Rough figures, taken from calculations and perturbed at random

- 4H-silicon carbide (P6_3mc, #186), Va_C-Va_C complex: approximate hybrid DFT (HSE06) trap level Et − Ev (1−/2−) 2.65 eV
- monoclinic zirconium oxide (P2_1/c, #14), Al_Zr-Va_O complex: approximate hybrid DFT (HSE06) trap depth Ec − Et (0/1−) 1.07 eV
- low quartz (silicon dioxide), C_Si-Na_i complex: approximate hybrid DFT (HSE06) (remark: the host may rearrange around C_Si–Na_i(-1); the host may rearrange around C_Si–Na_i(-2); some electrons of C_Si–Na_i(-2) may be the host's own; C_Si–Na_i can rearrange into a lower defect) trap level Et − Ev (1−/2−) 7.37 eV
- wurtzite aluminum nitride, O_N-O_N complex: approximate hybrid DFT (HSE06) association energy for (O_N–O_N)[2+] formed from O_N[1+] + O_N[1+] (energy released on pairing) -1.39 eV
- zinc-blende gallium(III) arsenide, N_As-Va_Ga complex: approximate hybrid DFT (HSE06) trap level Et − Ev (1−/2−) -0.18 eV
- alpha-Al2O3 (R-3c), C on O's site next to La on Al's site: approximate hybrid DFT (HSE06) (remark: C_O–La_Al(+6) may not be converged; C_O–La_Al(+4) may not be converged; the host may rearrange around C_O–La_Al(+4); the host may rearrange around C_O–La_Al(+6)) trap level Et − Ev (6+/4+) 1.3 eV
- monoclinic hafnium dioxide, S_O-N_i complex: approximate hybrid DFT (HSE06) (remark: S_O–N_i(-3) may not be converged; S_O–N_i can rearrange into a lower defect; N_i(-3) can rearrange into a lower defect; the host may rearrange around N_i(-3); N_i can rearrange into a lower defect; a level of S_O–N_i may be missing) association energy for EF at the CBM (energy released on pairing) 0.08 eV
- α-quartz GeO2 (P3121), vacancy of Ge next to a vacancy of O: approximate hybrid DFT (HSE06) (remark: the host may rearrange around v_Ge–v_O(0); v_Ge–v_O(0) may not be converged; v_Ge–v_O can rearrange into a lower defect) trap level Et − Ev (0/2−) 3.74 eV